These calculated values have been blurred a little, so none is exact

Within approximate HSE06, H at an interstitial site complexed with Cl replacing O in Cu<sub>2</sub>O [Pn-3m, no. 224] (remark: the host may rearrange around Cl_O(-1)) is found to have a binding energy (positive if they attract) (Cl_O(-1) + H_i(0) → Cl_O–H_i(-1)) of 1.2 eV. Within approximate HSE06, Sc replacing Ga complexed with P replacing N in GaN is found to have a binding energy (positive if they attract) (Fermi level at the conduction band's bottom) of -0.09 eV.